Machine-learning estimates, not calculations

crystal	method	ideal work of separation (W_sep) [J m-2]
LaCd (100) (Pm-3m) on Nb5Ge3 (110) (I4/mcm)	estimated r2SCAN+rVV10	2.67